| Crystal | Space group | Method | Remark | Result |
|---|---|---|---|---|
| a-Al2O3 with a Zn3Lu overlayer, with 4.5 O/nm² at the interface | - | ML-DFT-r2SCAN | a learned potential made the glass; this method failed a lab check | effective work function 3.94 eV |
| Ag2HfTiO5 | Cmcm | ML-DFT-r2SCAN | - | hole mass 2.59 m_e |